1. HfZn2Pd (space group P4/mmm): ML-r²SCAN highest plasma frequency 5.43 eV
2. Sc3In2O2 (space group #12): ML-r²SCAN highest plasma frequency 4.13 eV